Estimates from a network trained on simulations for materials that may not exist

crystal & space group & case & functional & remark & valence band maximum below the vacuum level [eV] \\
\hline
Mg$_{3}$In$_{2}$Se$_{6}$ & P$\bar{3}$m1 & (10$\bar{1}$0) facet & ML-r2SCAN & - & 5.66 \\
NdSmW$_{2}$O$_{9}$ & P$\bar{4}$ & (1 1 0) facet & ML-r2SCAN & 4f levels left out & 6.99 \\
LiCaAs & Pnma & (2 1 0) facet & ML-r2SCAN+rVV10 & - & 4.33 \\
LiZn$_{8}$AgPb$_{3}$F$_{24}$ & R3 & (0001) facet & ML-r2SCAN & - & 6.42 \\
RbAgBiCl$_{5}$ & C2/c & (1 1 0) facet & ML-r2SCAN & - & 6.50 \\
BaCa$_{7}$Al$_{12}$O$_{24}$Se$_{2}$ & R3m & (11$\bar{2}$0) facet & ML-r2SCAN & - & 4.22 \\
Li$_{3}$MgNiO$_{2}$F$_{3}$ & I4mm & (1 1 2) facet & ML-r2SCAN & - & 4.53 \\
SrDyAuTe$_{3}$ & Pnma & (2 1 0) facet & ML-r2SCAN+rVV10 & 4f levels left out & 4.82 \\
LiCrP$_{2}$S$_{6}$ & C2/c & (0 1 0) facet & ML-r2SCAN+rVV10 & - & 6.18 \\
gallium iron oxide & R$\bar{3}$ & (2$\bar{1}$$\bar{1}$3) facet & ML-r2SCAN & - & 6.15 \\
FrBiSe2 & C2/c & (001) surface & ML-r2SCAN & - & 4.58 \\
trilithium tantalate & P2/c & (1 0 $\bar{1}$) facet & ML-r2SCAN & - & 6.41 \\
NaLiMgTe$_{2}$ & P3m1 & (01$\bar{1}$1) facet & ML-r2SCAN+rVV10 & - & 4.88 \\
CuMn$_{2}$(AsO$_{4}$)$_{2}$ & P$\bar{1}$ & (1 1 0) facet & ML-r2SCAN & - & 6.24 \\
Ba$_{3}$Te$_{2}$S & P$\bar{3}$m1 & (01$\bar{1}$2) facet & ML-r2SCAN & - & 4.36 \\
MnAsO$_{4}$·H$_{2}$O & C2/c & (3 1 0) facet & ML-r2SCAN+U & - & 7.55 \\
GdAuO$_{3}$ & C2/m & (1 1 1) facet & ML-r2SCAN & - & 5.92 \\
AlInSiTe$_{2}$S$_{3}$ & C2 & (1 0 0) facet & ML-r2SCAN+rVV10 & - & 5.84 \\
Ag$_{2}$InYO$_{4}$ & P$\bar{3}$m1 & (0001) facet & ML-r2SCAN & - & 4.49 \\
SbS & C2/c & (0 1 0) facet & ML-r2SCAN+rVV10 & - & 5.14 \\
Li$_{2}$Nb$_{4}$O$_{11}$ & I422 & (3 3 2) facet & ML-r2SCAN+U+rVV10 & - & 7.27 \\
rubidium aluminate & I$\bar{4}$2d & (1 0 0) facet & ML-r2SCAN+rVV10 & - & 4.10 \\
LaSiP$_{3}$ & Pna2$_{1}$ & (1 1 0) facet & ML-r2SCAN & - & 4.38 \\
NaY$_{2}$Mg$_{2}$AsS$_{4}$ & C2/m & (3 1 $\bar{2}$) facet & ML-r2SCAN & - & 4.48 \\
Zr$_{2}$(ThN$_{2}$)N$_{2}$ & P$\bar{3}$m1 & (10$\bar{1}$0) facet & ML-r2SCAN & - & 3.81 \\
NbIO$_{5}$ & C2/c & (0 0 1) facet & ML-r2SCAN & - & 7.08 \\
In2S3 & Ima2 & (011) surface & ML-r2SCAN & - & 6.52 \\
PdPb2Si3O9 & C2/c & (11-1) surface & ML-r2SCAN & - & 5.55 \\
KW2(NO2)F14 & P-1 & (010) surface & ML-r2SCAN+rVV10 & - & 9.59 \\
Bi$_{4}$V$_{2}$O$_{11}$ & P2$_{1}$ & (1 0 0) facet & ML-r2SCAN & - & 6.86 \\
KZr$_{2}$N$_{3}$ & I4/mmm & (1 0 1) facet & ML-r2SCAN & - & 3.08 \\
bismuth tellurium iodide & Pmmn & (0 1 1) facet & ML-r2SCAN+rVV10 & - & 5.85 \\